Estimated by a model fitted to DFT

PtCoO2(01-12)/hexagonal GaN(0001)A interface by surrogate r2SCAN+rVV10 (remark: this method failed a lab check: work of separation) => work of separation per unit area 2.05 J/m^2
NaMgF3(101)/MnTiO3(01-12) interface by surrogate r2SCAN+rVV10 => work of separation per unit area 1.68 J/m^2
Ti2AlC(0001)/ZnCN2(110) interface by surrogate r2SCAN+rVV10 (remark: this method failed a lab check: work of separation) => work of separation per unit area 2.44 J/m^2
YPt3(100)/HfSe3(001) interface by surrogate r2SCAN+rVV10 (remark: this method failed a lab check: work of separation) => work of separation per unit area 1.5 J/m^2
F-43m BeS(110) on F-43m LiAlSi(110) by surrogate r2SCAN+rVV10 => work of separation per unit area 0.38 J/m^2
Fm-3m Au(100) on P-3m1 CaZn2As2(10-11) by surrogate r2SCAN+rVV10 (remark: this method failed a lab check: work of separation) => work of separation per unit area 1.27 J/m^2
Y5Si3(10-10)/TiRe(110) interface by surrogate r2SCAN+rVV10 => work of separation per unit area 3.88 J/m^2
PbS(100)/SrSi6N8(100) interface by surrogate r2SCAN+rVV10 => work of separation per unit area 1.33 J/m^2
Ir2Si(010)/AlTi4N3(0001) interface by surrogate r2SCAN+rVV10 => work of separation per unit area 5.96 J/m^2
HfB2(11-20)/WO3(001) interface by surrogate r2SCAN+rVV10 (remark: this method failed a lab check: work of separation) => work of separation per unit area 2.36 J/m^2
Pm-3m ScAl3(100) on C2/m AlNbO4(001) by surrogate r2SCAN+rVV10 (remark: this method failed a lab check: work of separation) => work of separation per unit area 0.88 J/m^2
Fd-3m PrMg2(111) on Pm-3m Sc3InN(100) by surrogate r2SCAN+rVV10 => work of separation per unit area 1.92 J/m^2